Surrogate-model predictions

Sn(101) grown on TiTc(111) was studied in ML-estimated r²SCAN+rVV10, where its work of separation (WoS) equals 3.44 J/m^2.
Sn(100) grown on NaN3(11-20) was studied in ML-estimated r²SCAN+rVV10 (remark: this method failed a lab check: work of separation), where its work of separation (WoS) equals 0.29 J/m^2.
Within ML-estimated r²SCAN+rVV10, Pb(111) grown on ZrW2(111) is found to have a work of separation (WoS) of 2.98 J/m^2.
BaMoO3(111) grown on B(10-11) was studied in ML-estimated r²SCAN+rVV10 (remark: this method failed a lab check: work of separation), where its work of separation (WoS) equals 3.27 J/m^2.
Within ML-estimated r²SCAN+rVV10, TaSe3(10-1) grown on Sn(110) is found to have a work of separation (WoS) of 0.36 J/m^2.
Within ML-estimated r²SCAN+rVV10, SrHg(100) grown on WB(001) is found to have a work of separation (WoS) of 2.25 J/m^2.
Ti2C(111) grown on ScCl3(0001) was studied in ML-estimated r²SCAN+rVV10 (remark: this method failed a lab check: work of separation), where its work of separation (WoS) equals 1.46 J/m^2.
Within ML-estimated r²SCAN+rVV10, I4/mcm Mo5Si3(100) on P63/mmc LiO(10-12) (remark: this method failed a lab check: work of separation) is found to have a work of separation (WoS) of 5.2 J/m^2.
Within ML-estimated r²SCAN+rVV10, BaBr2(001) grown on PbBr2(001) is found to have a work of separation (WoS) of 0.59 J/m^2.
WSi2(001) grown on CuPN2(101) was studied in ML-estimated r²SCAN+rVV10 (remark: this method failed a lab check: work of separation), where its work of separation (WoS) equals 2.9 J/m^2.
Within ML-estimated r²SCAN+rVV10, δ-NbN(100) grown on NdGa2(0001) is found to have a work of separation (WoS) of 1.96 J/m^2.
Within ML-estimated r²SCAN+rVV10, PtCoO2(11-20) grown on Ti6O(0001) is found to have a work of separation (WoS) of 5.03 J/m^2.
Within ML-estimated r²SCAN+rVV10, Ta2Si(112) grown on NbIr(101) is found to have a work of separation (WoS) of 4.69 J/m^2.
cubic CdSe(111)A grown on Mg4Nb2O9(0001) was studied in ML-estimated r²SCAN+rVV10, where its work of separation (WoS) equals 0.65 J/m^2.
Within ML-estimated r²SCAN+rVV10, ZnGeN2(010) grown on AlN(10-10) is found to have a work of separation (WoS) of 2.25 J/m^2.
Within ML-estimated r²SCAN+rVV10, P4/mmm TiAl(110) on P4/nmm BaHfN2(001) (remark: this method failed a lab check: work of separation) is found to have a work of separation (WoS) of 1.53 J/m^2.
Fm-3m Th(111) on R-3m KPrS2(10-14) was studied in ML-estimated r²SCAN+rVV10 (remark: this method failed a lab check: work of separation), where its work of separation (WoS) equals 0.9 J/m^2.
Within ML-estimated r²SCAN+rVV10, Ni3Si(111) grown on monoclinic MoO2(10-1) is found to have a work of separation (WoS) of 1.62 J/m^2.
Within ML-estimated r²SCAN+rVV10, PdHg(101) grown on MgBr2(0001) (remark: this method failed a lab check: work of separation) is found to have a work of separation (WoS) of 0.29 J/m^2.
Zr9S2(101) grown on NiAs(10-10) was studied in ML-estimated r²SCAN+rVV10, where its work of separation (WoS) equals 3.6 J/m^2.
Fm-3m Co(110) on P4/mbm Nb3Si2(110) was studied in ML-estimated r²SCAN+rVV10, where its work of separation (WoS) equals 5.13 J/m^2.
ZnSnAs2(110) grown on CaS(100) was studied in ML-estimated r²SCAN+rVV10, where its work of separation (WoS) equals 0.51 J/m^2.
Within ML-estimated r²SCAN+rVV10, Mo3Te4(10-11) grown on PdHg(101) is found to have a work of separation (WoS) of 1.11 J/m^2.
Within ML-estimated r²SCAN+rVV10, Na(111) grown on AgCoO2(0001) (remark: this method failed a lab check: work of separation) is found to have a work of separation (WoS) of 3.02 J/m^2.